Estimates for ideal, clean interfaces

Task: estimate the ML-r2SCAN+rVV10 result for orthorhombic W2C(101) on top of rhombohedral RbTmO2(0001) (remark: this method failed a lab check: work of separation).
Answer: work of separation 0.56 J m-2